Machine-learning estimates, not calculations

* rhombohedral LaAlO3 (R-3c), complex of a N substitutional on O and a Zn substitutional on Al: surrogate HSE06 hybrid DFT E_bind for N_O^{+3} + Zn_Al^{-1} ⇌ (N_O–Zn_Al)^{+2} (positive means attraction) 1.07 eV
* c-In2O3, complex of a Ga substitutional on In and a Si substitutional on O: surrogate HSE06 hybrid DFT E_bind for Ga_In^{0} + Si_O^{-1} ⇌ (Ga_In–Si_O)^{-1} (positive means attraction) 0.73 eV
* alpha-quartz SiO2, complex of an As substitutional on Si and a Be substitutional on Si: estimated HSE06 hybrid DFT E_bind for E_F at the CBM (positive means attraction) -1.36 eV
* rutile SnO2 (P4_2/mnm), Sb interstitial migration, charge state +1: ML-estimated r2SCAN meta-GGA migration barrier 0.69 eV
* monoclinic HfO2 (P21/c), Ag on Hf's site next to Cd on Hf's site: ML-predicted HSE06 hybrid DFT (remark: shallow levels aren't counted) (-1/-2) double acceptor level above the valence band 1.3 eV
* 4H-SiC, complex of an Au substitutional on Si and a C self-interstitial: ML-predicted HSE06 hybrid DFT E_bind for Au_Si^{-1} + C_i^{+1} ⇌ (Au_Si–C_i)^{0} (positive means attraction) 2.92 eV
* zircon-type ZrSiO4, complex of a Re substitutional on Si and an Y substitutional on Zr: surrogate HSE06 hybrid DFT (remark: shallow levels aren't counted) (0/-1) acceptor level above the valence band 4.55 eV
* rocksalt ZrN (Fm-3m), Va_Zr-mediated Mg_Zr diffusion: ML-r2SCAN meta-GGA migration barrier 3.66 eV
* wurtzite ZnO (P6_3mc), complex of a Ti substitutional on Zn and Co at an interstitial site: ML-predicted HSE06 hybrid DFT E_bind for Ti_Zn^{+1} + Co_i^{+1} ⇌ (Ti_Zn–Co_i)^{+2} (positive means attraction) -0.54 eV
* ordered Hf0.5Zr0.5O2 (Pc), complex of a Fe substitutional on Zr and Co at an interstitial site, compositionally ordered alloy: ML-predicted HSE06 hybrid DFT E_bind for Fe_Zr^{0} + Co_i^{+3} ⇌ (Fe_Zr–Co_i)^{+3} (positive means attraction) 0.96 eV
* GaP (F-43m), Re migration by the vacancy mechanism, zinc-blende, on Ga's site, paired with a vacancy of Ga, charge -2: ML-HSE06 hybrid DFT migration barrier 2.45 eV
* zinc-blende ZnSe (F-43m), Ba on Zn's site next to interstitial Co: estimated HSE06 hybrid DFT E_bind for Ba_Zn^{0} + Co_i^{+1} ⇌ (Ba_Zn–Co_i)^{+1} (positive means attraction) 0.13 eV
* ordered zincblende Si0.5Ge0.5 (F-43m), Cu interstitial migration, charge state -1: surrogate HSE06 hybrid DFT migration barrier 0.69 eV
* hexagonal BN (P6_3/mmc), Se interstitial migration, charge state -2: ML-predicted HSE06 hybrid DFT migration barrier 0.63 eV
* wurtzite BeO (P6_3mc), complex of a C substitutional on O and an Y substitutional on Be: estimated HSE06 hybrid DFT E_bind for C_O^{-2} + Y_Be^{+1} ⇌ (C_O–Y_Be)^{-1} (positive means attraction) 2.57 eV
* hexagonal GaN, complex of a Mn substitutional on Ga and a S substitutional on N: ML-estimated HSE06 hybrid DFT E_bind for E_F at the VBM (positive means attraction) -0.56 eV